Estimated by a model fitted to DFT

surrogate HSE06 hybrid DFT gives the copper-copper pair (Cu$_\text{i}$–Cu$_\text{i}$) in baddeleyite-type HfO$_{2}$ a binding energy (positive if they attract) (Cu_i(+2) + Cu_i(+2) → Cu_i–Cu_i(+4)) of -0.65 eV.